amorphous P/Ca-doped In<sub>2</sub>O<sub>3</sub> (10 cation % P and 7 cation % Ca) by ML-r2SCAN (remark: a learned potential made the glass) → static dielectric constant 14.9
MgCdS2 in P3m1 by ML-r2SCAN and r2SCAN+rVV10 → static dielectric constant 7.5
glassy 64SiO2·36TiO2 by ML-r2SCAN+rVV10 (remark: a learned potential made the glass) → density 2.63 g/cm³
CaF2-type NiSi<sub>2</sub> (111)/rhombohedral RbNdSe<sub>2</sub> (0001) Schottky contact by ML-r2SCAN+rVV10 with HSE06 band edges (remark: this method failed a lab check; 4f levels left out) → electron barrier 2.48 eV
Ca<sub>2</sub>ZnGe<sub>2</sub>OTe<sub>6</sub> in P-42<sub>1</sub>m, (001) face, from the bulk band edges by ML-r2SCAN → ionization energy 5.44 eV
K<sub>2</sub>SmF<sub>5</sub> in Pnma by ML-r2SCAN → mean electron effective mass 0.62 m_e
BaGeAsSe2S in P-1 by ML-r2SCAN and r2SCAN+rVV10 → electronic permittivity 6.95
amorphous Hf70Zr13La12Te5 oxide by ML-r2SCAN with HSE06's shift (remark: a learned potential made the glass; this method failed a lab check) → predicted Tauc gap 4.88 eV
Mn3V3Te2O16 in P1 by ML-r2SCAN+U → hole mass 7.9 m_e
Ti<sub>5</sub>In<sub>15</sub>Fe<sub>12</sub>B<sub>4</sub>S<sub>12</sub> in I4mm by ML-r2SCAN → shear modulus 46.5 GPa
CeZrN<sub>2</sub>Te in P2<sub>1</sub>/m, neutral nitrogen vacancy, N-rich by ML-r2SCAN → formation energy 2.37 eV
LuYSi2O7 in C2 by ML-r2SCAN → static dielectric constant 9.0
Sr10As2S7 in P21/c, (110) surface by ML-r2SCAN → surface energy 0.64 J/m2
Pb2AgI5 in I4/mcm, (101) surface by ML-r2SCAN+rVV10 → surface energy 0.25 J/m2
Ca<sub>3</sub>O<sub>2</sub>(AsO<sub>4</sub>) in Cmc2<sub>1</sub>, (100) face, from the bulk band edges by ML-r2SCAN → ionization energy 4.70 eV
Mg3HgSe4 in P-43m, Al on Mg's site by ML-HSE06 (remark: further charges may be stable) → transition level above valence band (+1/0) 2.33 eV
Pb2TiO6 in P63/mmc, (10-10) surface by ML-r2SCAN+rVV10 → ionization energy 7.35 eV
Al0.0625Ga0.9375As0.375P0.625/In0.4375Ga0.5625P on AlP(001) by ML-HSE06 + spin-orbit coupling (remark: this method failed a lab check) → electron barrier from the first layer into the second -0.10 eV
AlAs/In<sub>0.25</sub>Al<sub>0.5625</sub>Ga<sub>0.1875</sub>As<sub>0.875</sub>Sb<sub>0.125</sub> interface, (110) orientation, at the in-plane lattice constant of AlAs<sub>0.9375</sub>P<sub>0.0625</sub> by ML-HSE06 + spin-orbit coupling (remark: this method failed a lab check) → electron barrier from the first layer into the second 0.02 eV
Hf2Zr13 in P-1, (10-1) surface by ML-r2SCAN → work function 3.39 eV
P63/mmc Ti3SiC2(0001) on R-3m KHoS2(10-11) by ML-r2SCAN+rVV10 (remark: this method failed a lab check) → work of separation 1.39 J/m²
Mg<sub>3</sub>V<sub>2</sub>O<sub>8</sub> in R-3m, lithium substituting for magnesium by ML-DD-RSH-CAM (remark: further charges may be stable) → transition level above valence band (0/-1) 1.87 eV
Cu<sub>4</sub>Mo<sub>5</sub>O<sub>17</sub> in P-1 by ML-HSE06 → electronic permittivity 6.63
Ti<sub>2</sub>CuGeIrRh<sub>2</sub>W in P-3c1, (0001) face by an ML model of the study of adsorption in HSE06 (starting from r2SCAN's structures) → adsorption energy of H by HSE06 -0.44 eV